At the ML-r2SCAN level, SrMgClGa2 [Imm2] shows an imaginary part of the interband dielectric function at 1 eV of 13.3.

According to ML-r²SCAN+rVV10, the cubic KF(100)/cubic LuN(100) interface has a d_min (film–substrate) of 2.35 angstrom.

At the ML-r2SCAN level, monoclinic Mn3NiP4 [Pm, no. 6] shows a maximum integrated spin magnetization within an atomic sphere of 2.21 μ_B.

At the ML-r²SCAN+rVV10 level, tetragonal Y4Ga2Co3O12 [P-4, no. 81] shows a bulk modulus −V(∂P/∂V) of 153 GPa.